ML-DFT-r2SCAN predicts that Na3Os5Pb2 (P-3m1) has an E_f of 0.12 eV per atom.

ML-DFT-r2SCAN gives the (102) facet of Hf8Zr (I4/mmm) a work function φ of 3.76 eV.

ML-r2SCAN+rVV10 predicts that Sn5SbTe4 (I4/m) has a ħω_p of 3.84 eV.

ML-HSE06+SOC predicts that In0.25Ga0.75As0.8125P0.1875/MgS0.8125Se0.125Te0.0625, strained to In0.5Ga0.5P (001) (remark: this method failed a lab check) has a conduction band offset ΔEc (positive if lower in In0.25Ga0.75As0.8125P0.1875) of 0.65 eV.

ML-r2SCAN+rVV10 predicts that F-43m AlP(110) on P-6m2 MoP(10-10) (remark: this method failed a lab check) has an interfacial work of separation of 1.39 J m⁻².

ML-HSE06+SOC predicts that In0.6875Al0.3125As0.9375Sb0.0625/In0.125Ga0.875As0.125Sb0.875, strained to InAs (001) (remark: this method failed a lab check) has a valence band offset ΔEv (positive if lower in In0.125Ga0.875As0.125Sb0.875) of -0.58 eV.

ML-DFT-r2SCAN predicts that I2V3 (C2/m) has an estimated energy band gap of 0.00 eV.

ML-DFT-r2SCAN predicts that amorphous Hf94Te6 oxide (remark: a learned potential made the glass) has a static relative permittivity of 19.1.

ML-r2SCAN+rVV10 gives a rhodium ditelluride contact to single-layer germanium monosulfide an ideal work of separation (unrelaxed) of 0.35 J m⁻².

ML-r2SCAN+rVV10 with HSE06 band edges predicts that tetragonal Cu2CdSnTe4 (001) covered by trigonal platinum diselenide (0001) (remark: this method failed a lab check) has a φBn of 0.32 eV.

ML-r2SCAN with HSE06 band edges predicts that a gadolinium dopant on a silver site in AgInS2 (silver indium sulfide) (Pna21) (in the growth environment that most promotes this defect) (remark: further charges may be stable) has a formation energy with the Fermi level at midgap of 0.98 eV.

ML-HSE06 with spin-orbit coupling where it matters, over all directions gives AlBO7SiSr2 (P21) an average electron effective mass of 0.48 m₀.